Machine-learning estimates, not calculations

crystal & functional & remark & work of separation [J/m²] \\
\hline
Mo (110) (Im$\bar{3}$m)/RbTbS$_{2}$ (10$\bar{1}$4) (R$\bar{3}$m) junction & surrogate r²SCAN+rVV10 & this method failed a lab check: work of separation & 1.56 \\
Fm-3m Rh2P(110) on P63/mmc Mg(0001) & surrogate r²SCAN+rVV10 & - & 2.7 \\
TaRu (101) (P4/mmm)/LaMg$_{2}$ (110) (Fd$\bar{3}$m) junction & surrogate r²SCAN+rVV10 & - & 2.89 \\
Be(0001) on TaN(11−20) (ε-TaN structure) & surrogate r²SCAN+rVV10 & this method has passed no lab check, and failed one on pairs that react & 1.95 \\
YGe (010) (Cmcm)/CdTe (100) (F$\bar{4}$3m) junction & surrogate r²SCAN+rVV10 & this method failed a lab check: work of separation & 1.14 \\
Ag (100) (Fm$\bar{3}$m)/Ni$_{3}$P (110) (I$\bar{4}$) junction & surrogate r²SCAN+rVV10 & - & 2.1 \\
Pm-3n V3Sb(100) on P2/c ZnWO4(010) & surrogate r²SCAN+rVV10 & this method failed a lab check: work of separation & 1.94 \\
RbI (110) (Fm$\bar{3}$m)/Cu$_{2}$ZnSnS$_{4}$ (100) (I$\bar{4}$) junction & surrogate r²SCAN+rVV10 & - & 0.31 \\
Nb$_{3}$Sn (111) (Pm$\bar{3}$n)/Ga (001) (Cmce) junction & surrogate r²SCAN+rVV10 & - & 3.6 \\
MgBr$_{2}$ (0001) (P$\bar{3}$m1)/TlI (001) (Cmcm) junction & surrogate r²SCAN+rVV10 & - & 0.19 \\
WO$_{3}$ (001) (P4/nmm)/Ag$_{2}$BaS$_{2}$ (0001) (P$\bar{3}$m1) junction & surrogate r²SCAN+rVV10 & - & 0.27 \\
HfIr$_{3}$ (100) (Pm$\bar{3}$m)/Al (100) (Fm$\bar{3}$m) junction & surrogate r²SCAN+rVV10 & - & 6.87 \\